However they are worded, all statements below give machine-learned estimates of the named method's results, not calculations or measurements. Some random noise has been added.

Estimated hybrid DFT (HSE06) | selenium incorporated on the silicon sublattice next to a scandium interstitial in zinc-blende Si0.5Ge0.5 (F-43m, No. 216, alloy in an ordered configuration) | association energy for neutral pair from neutral constituents (isolated defects minus complex) | 1.3 eV
System: the Zn_{Si}-As_{Si} associate in diamond cubic silicon (Fd-3m, No. 227); functional: estimated hybrid DFT (HSE06); complex binding energy (positive means attraction) for neutral pair from neutral constituents: about 2.1 eV.
Modelling a complex of a substitutional Mg impurity at the Ge site and a substitutional Zr impurity at the Si site in zinc-blende SiGe (ordered mixed crystal) with estimated hybrid DFT (HSE06), one finds that the pairing energy (neutral defects, positive means attraction) is 2.1 eV.
In the estimated hybrid DFT (HSE06) description of the Hf_Ge-Mg_Si complex in zinc-blende SiGe (F-43m, ordered alloy), the binding energy E_b (positive = bound) for neutral pair from neutral constituents is about 1.75 eV.
Q: What is the estimated hybrid DFT (HSE06) binding energy (positive if they attract) (between neutral defects) for Sc on Si's site next to interstitial Au in diamond cubic Si (Fd-3m)? A: 3.0 eV.
Evaluating the capture energy (drop in energy on adding one neutral interstitial to the neutral cluster) for a vacant site bordered by one Se in substitutional positions in α-germanium after capturing an interstitial copper atom with estimated hybrid DFT (HSE06) gives about 3.3 eV.
In estimated hybrid DFT (HSE06), the total vacancy-dopant binding energy associated with a complex of one vacancy and one P and two N on adjoining lattice sites in germanium (remark: all defects neutral) is 4.9 eV.
The total binding energy (energy released on assembling the neutral cluster from isolated neutral defects) for the Sb2InV cluster in Si-I, according to estimated hybrid DFT (HSE06), is 5.22 eV.
Method: estimated hybrid DFT (HSE06); property: binding energy of the complex (energy cost of separating the pair) for neutral defects; structure: the complex formed by a substitutional Ga atom and Pd in an interstitial position in diamond-cubic Ge (Fd-3m, No. 227); value: 1.0 eV.
Estimated binding energy of the complex for neutral pair from neutral constituents (isolated defects minus complex) for a Cr–O defect pair (Cr_Ge–O_Ge) in zinc-blende Si0.5Ge0.5 (ordered alloy phase) (estimated hybrid DFT (HSE06)): about 0.7 eV.
